ML-DFT-HSE06 gives NiGaTe2 (I-42d) a predicted energy band gap of 0.00 eV.

ML-DFT-HSE06 gives Ga3CrTe6 (P-31m) a predicted energy band gap of 0.36 eV.

ML-DFT-HSE06 gives SrMgO4 (P2/c) a predicted energy band gap of 5.03 eV.

ML-DFT-HSE06 predicts that Na2O2 (disodium peroxide) (P-62m) has a predicted energy band gap of 4.03 eV.

ML-GW (G0W0@r2SCAN) predicts that Pb2(SeO4)F2 (C2/c) has a predicted energy band gap of 5.58 eV.

ML-DFT-HSE06 predicts that C8H8BF2LiN2O4 (P2_1/m) has a predicted energy band gap of 4.42 eV.

ML-DFT-HSE06 gives Y(NH3)(BH4)3 (yttrium borohydride monoammoniate) (Cmc2_1) a predicted energy band gap of 6.11 eV.

ML-DFT-HSE06 predicts that CsRbCdH4 (Cmcm) has a predicted energy band gap of 4.04 eV.